Estimated by a model fitted to DFT

With surrogate r2SCAN, we obtain for As migration by the interstitial mechanism in Y3Al5O12 (Ia-3d) (garnet, charge +3) a rate-limiting migration barrier of 1.21 eV.